compound; space group; theory; remark; result
Fe₆₉B₁₇Si₁₄ amorphous alloy; -; ML-r²SCAN; a learned potential made the glass; density 6.90 g/cc
intermetallic MgIr₂In₂; I4/mmm, no. 139; ML-r²SCAN; -; shear modulus μ 50 GPa